Estimated by a model fitted to DFT

When a complex of Al on the Si site and interstitial O in α-quartz SiO2 is calculated with surrogate HSE06 (remark: shallow levels aren't counted), the E_C − ε(0/-1) is 5 eV.

When substitutional Ge on the Si sublattice paired with substitutional Sn on the C sublattice in 4H-SiC is calculated with estimated HSE06 (remark: shallow levels aren't counted), the depth of the +2/+1 level below the CBM is 2.87 eV.

We ran ML-predicted HSE06 on one Ga atom in place of a host Si atom immediately neighbouring the Ca-on-Zr substitution in zircon, ZrSiO4 (remark: shallow levels aren't counted) and found that its -2/-3 level below the conduction band minimum is 4.79 eV.

When the Ca_Hf-Zr_Hf pair in polar orthorhombic HfO2 is calculated with ML-predicted HSE06 (remark: shallow levels aren't counted), the transition level below conduction band (+1/0) is 5.59 eV.

When the Na_Ga-H_i complex in wurtzite GaN (space group P63mc) is calculated with ML-estimated HSE06 (remark: shallow levels aren't counted), the transition level below conduction band (+1/0) is 3.01 eV.

We ran ML-estimated HSE06 on the first-neighbour pair formed by substitutional Be on the Al site and substitutional Mo on the Al site in α-Al2O3 (remark: shallow levels aren't counted) and found that its CBM-referenced depth of ε(-1/-2) is 1.35 eV.

When the N monovacancy directly beside substitutional Mo on the B site in c-BN is calculated with ML-predicted HSE06 (remark: shallow levels aren't counted), the transition level below conduction band (+4/+3) is 5.61 eV.

We ran ML-estimated HSE06 on the Mg_La-Si_O complex in hexagonal La2O3 (remark: shallow levels aren't counted) and found that its distance of the -1/-2 level below the conduction band is 1.58 eV.

When a Fe_Hf substitution beside bromine in place of one oxygen atom in Hf0.5Zr0.5O2 in hafnia's polar orthorhombic form, with Hf and Zr in alternate (001) planes is calculated with ML-predicted HSE06 (remark: shallow levels aren't counted), the transition level below conduction band (-1/-3) is 0.48 eV.

We ran ML-estimated HSE06 on Sr on Ge's site next to Sr on Ge's site in rutile GeO2 (remark: shallow levels aren't counted) and found that its +1/0 level below the conduction band minimum is 3.37 eV.

We ran ML-predicted HSE06 on a Ga vacancy beside a Ti_Zn substitution in InGaZnO4 (space group P2/m) (an ordered alloy) (remark: shallow levels aren't counted) and found that its depth of the 0/-1 level below the CBM is 1.86 eV.

When the Be_i-K_i complex in cassiterite (SnO2) is calculated with ML-HSE06 (remark: shallow levels aren't counted), the energy of the +3/+1 transition below the conduction band bottom is 0.11 eV.